{"compound": "amorphous Al₂O₃ with an AlIr metal gate, with 4.5 O/nm² at the interface", "method": "ML-r2SCAN meta-GGA", "remark": "a learned potential made the glass; this method failed a lab check", "effective work function [eV]": 4.79}
{"compound": "amorphous HfO₂ with an Os₃Mg metal gate", "method": "ML-r2SCAN meta-GGA", "remark": "a learned potential made the glass; this method failed a lab check", "effective work function [eV]": 3.59}
{"compound": "CaPb on amorphous ZrO2", "method": "ML-r2SCAN meta-GGA", "remark": "a learned potential made the glass; this method failed a lab check", "effective work function [eV]": 3.55}
{"compound": "crystalline ZrTi on amorphous Al2O3 with 7 O/nm² between them", "method": "ML-r2SCAN meta-GGA", "remark": "a learned potential made the glass; this method failed a lab check", "effective work function [eV]": 3.43}